Approximate values from a learned model for real and hypothetical materials (not simulated directly):

Ba0.5Pb0.5Hf0.5Ti0.5O3/PbTiO3 heterojunction grown on SrTiO3(001)
functional: an ML model of a dielectric-dependent hybrid with spin–orbit coupling
remark: this method failed a lab check
electron barrier from the first layer into the second: -0.68 eV

PbTiO3/CaZr0.5Ti0.5O3 heterojunction grown on BaZr0.25Ti0.75O3(001)
functional: an ML model of a dielectric-dependent hybrid with spin–orbit coupling
remark: this method failed a lab check
electron barrier from the first layer into the second: 0.96 eV